A fitted model's guesses.

amorphous 45.9ZnO-27.3WO3-9.3Ga2O3-17.5SiO2 (mol%) by ML-r²SCAN with HSE06's shift (remark: a learned potential made the glass; this method failed a lab check) -> estimated Eg (Tauc) 4.26 eV
Ir-doped Au at 650 K by ML-DFT (r2SCAN) -> segregation free energy at grain boundaries (ΔF_seg) -0.06 eV